Learned estimates of DFT results for materials that may not exist (not first-principles results).

A neutral single vacancy in Co (Im-3m, No. 229) (Co-rich) was studied in ML-r2SCAN meta-GGA, where its ΔE_f equals 1.81 eV.